ML-r²SCAN+rVV10 predicts that the monolayer GaTe/As(01-12) interface has a unrelaxed work of separation of 0.28 J/m².
ML-r²SCAN+rVV10 predicts that the monolayer MoSi2N4/Sn(100) interface has a unrelaxed work of separation of 0.32 J/m².
ML-r²SCAN+rVV10 predicts that monolayer Sb2Te3 on Pb(110) has a unrelaxed work of separation of 0.47 J/m².
ML-r²SCAN+rVV10 predicts that the monolayer GaSe/NbSe2 interface has a unrelaxed work of separation of 0.26 J/m².
ML-r²SCAN+rVV10 predicts that the monolayer ZrS2/HfN(100) interface has a unrelaxed work of separation of 2.18 J/m².
ML-r²SCAN+rVV10 gives the monolayer MoSi2N4/Fe(110) interface a unrelaxed work of separation of 0.44 J/m².
ML-r²SCAN+rVV10 predicts that the monolayer PbI2/Tl(0001) interface has a unrelaxed work of separation of 0.27 J/m².
ML-r²SCAN+rVV10 predicts that monolayer GaS on AuIn2(111) has a unrelaxed work of separation of 0.28 J/m².
ML-r²SCAN+rVV10 predicts that the monolayer WS2/PdBi2 interface has a unrelaxed work of separation of 0.34 J/m².
ML-r²SCAN+rVV10 gives monolayer PdSe2 on Sc(0001) a unrelaxed work of separation of 6.06 J/m².
ML-r²SCAN+rVV10 predicts that the monolayer WSSe (S side down)/Ti2CCl2 interface has a unrelaxed work of separation of 0.29 J/m².
ML-r²SCAN+rVV10 predicts that the monolayer SnSe2/ZrSiSe interface has a unrelaxed work of separation of 0.25 J/m².
ML-r²SCAN+rVV10 gives the monolayer MoSe2/TaN(100) interface a unrelaxed work of separation of 1.36 J/m².
ML-r²SCAN+rVV10 predicts that the monolayer WSe2/Sc(0001) interface has a unrelaxed work of separation of 1.82 J/m².
ML-r²SCAN+rVV10 predicts that the monolayer GaTe/Ru(10-11) interface has a unrelaxed work of separation of 1.46 J/m².
ML-r²SCAN+rVV10 predicts that the monolayer α-In2Se3 (octahedral In down)/Nb(110) interface has a unrelaxed work of separation of 5.91 J/m².